Estimates, from a fitted model

For each compound: ML-estimated static permittivity; ML-estimated band gap [electronvolts]; ML-estimated volume per atom [Å³]
O13 Ru3 Sn1 Ta2 = 28.4 1.01 11.19
NaPrTe2H2O9 (P3121) = 12.0 3.62 12.50
PbSn<sub>0.1</sub>Ti<sub>0.9</sub>O<sub>3</sub> = 130 3.71 12.88
Al<sub>0.04</sub>Ga<sub>1.96</sub>O<sub>3</sub> = 11.2 5.00 10.42
Sc0.95V0.05N0.86O0.13 = 30.3 1.45 11.51
Cl3 In1 = 6.4 5.10 26.5
B3 Ca4 O10 Sc1 = 10.7 6.10 11.94
Li<sub>3.12</sub>P<sub>0.92</sub>As<sub>0.08</sub>O<sub>4</sub> = 5.9 7.37 9.84